Al4RuFeCu2 (R-3m, No. 166)
functional: ML-r²SCAN
CIELAB lightness L*: 77.3

Ta2AgFe3 (Immm, No. 71)
functional: ML-r²SCAN
CIELAB lightness L*: 79.3

Y6Cu3Sn4Au2 (P21/c, No. 14)
functional: ML-r²SCAN
CIELAB lightness L*: 75.6

AuMgZrTe3 (Pnn2)
functional: ML-r²SCAN+rVV10
CIELAB lightness L*: 66.4

Ga5In4Pt (P4/mmm, No. 123)
functional: ML-r²SCAN
CIELAB lightness L*: 93.1

Y2MgBi2Au (P63mc)
functional: ML-r²SCAN+rVV10
CIELAB lightness L*: 74.6

SrLi15CaCu6Ge9 (P3, No. 143)
functional: ML-r²SCAN
CIELAB lightness L*: 66.9

VPtAl2 (P4/mmm, No. 123)
functional: ML-r²SCAN
CIELAB lightness L*: 76.6